These calculated values have been blurred a little, so none is exact.

Note that the approximate r2SCAN 3D migration energy E_m (upper bound) for interstitial In diffusion in C1 Si1 (#186, 4H, charge state +1) is about 3.4 eV.
The approximate HSE06 data give the E_bind for E_F at the CBM (positive means attraction) for a H interstitial next to C on the Si site in 4H-SiC as about 0.8 eV.
If approximate r²SCAN with hybrid band edges is used for 4H-SiC covered by Zr0.8Ga0.2O1.9 (remark: a learned potential made the glass), the resulting E_v(4H-SiC) - E_v(Zr0.8Ga0.2O1.9) is about 2.3 eV.
The table lists the approximate HSE06 ΔE_seg (Al0.5Ga0.5As bulk → interface) for the Al0.5Ga0.5As/GaAs(001) heterojunction with an interfacial O_As defect (1.56×10¹⁴ per cm²) as 0.0 eV.
Our approximate r²SCAN+rVV10 estimate of the interface separation energy for a M'-GdTaO4 (001)/HfO2 (010) (Pbca) stack is about 2.96 J m⁻².
Approximate HSE06 (VASP, unrelaxed) | wide sample 6 of the Si0.5Ge0.5/amorphous Ti0.50(Si,Ge)0.50 interface with Ga in place of Si at site 3 of layer 2 (surrounded by 2 Ge and 2 Si) | ΔSBH for electrons | 0.22 eV
The lowest obtained energy ΔE_min at 4.56 Å defect spacing and charge +2, measured from the closest-pair configuration obtained with approximate r2SCAN for a F dopant on an O site next to a F dopant on an O site in rhombohedral perovskite LaAlO3 is about 0.03 eV.
Entry for sample 2 of the junction between amorphous Zr0.50Si0.50 and the underlying Si with one Sb atom in an interstice of the film (site 2, coordination shell of 4 Zr and 5 Si): approximate r²SCAN (VASP, unrelaxed) ΔSBH for electrons = about -0.1 eV.
[approximate r2SCAN] The solute segregation energy at the strongest trapping site for Mn dissolved in Ni at 750 K is -0.2 eV.
The value we adopt for the approximate dielectric-dependent hybrid+SOC E_c(PbSnO3) - E_c(PbZr0.75Ti0.25O3) of PbZrxTi1−xO3 (x = 0.75)/PbSnO3, strained to PbSnO3 (001) (remark: this method failed a lab check: barrier for electrons) is -0.3 eV.
The ΔSBH for electrons that approximate HSE06+SOC assigns to B_Si in the film at the a-Ti0.33(Si,Ge)0.67/Si0.5Ge0.5 interface (sample 4, site 7, neighbors: 4 Ti, 2 Ge, 2 Si) is about -0.14 eV.
Note that the approximate r2SCAN metastable ε(0/-1) − E_v for an O interstitial next to an As dopant on a Si site in 4H-SiC (#186) is 1.5 eV.
The value we adopt for the approximate r2SCAN ΔE_m ([1 0 0] direction) of interstitial H diffusion in Hf1 O2 (#29, polar orthorhombic, charge state -1) is 1.00 eV.
